{"compound": "ordered Hf0.25Ti0.75ZnIr", "space_group": "P-3m1", "method": "ML-PBEsol", "net moment [μB/atom]": 0.000}
{"compound": "S12Si3Y4", "space_group": "R3c", "method": "ML-r²SCAN shifted to the HSE06 gap", "estimated onset above band gap [eV]": 0.145}
{"compound": "CaGeAsP", "space_group": "I212121", "system": "at 300 K", "method": "ML-r²SCAN", "frequency below which heat is carried (50%) [cm-1]": 48.6}
{"compound": "yttrium gallium aluminum oxide (YGa3Al4O12)", "space_group": "Im-3", "method": "ML-r²SCAN+U", "Debye temperature of the mean phonon frequency [K]": 834}
{"compound": "film of P31c Si3N4(10-10) on F-43m BeSe(110)", "method": "ML-r²SCAN+rVV10", "interface dipole [eV]": -0.14}
{"compound": "AsN3Zn2", "space_group": "Cmc21", "method": "ML-r²SCAN", "electron mass (along c) [m_e]": 0.216}
{"compound": "CH7IrN9", "space_group": "C2/c", "method": "ML-r²SCAN+rVV10", "elastic constant (C13) [GPa]": 20}
{"compound": "O8P2RuSr", "space_group": "C2/m", "method": "ML-r²SCAN shifted to the HSE06 gap", "direct absorption at 589 nm [per μm]": 0.0}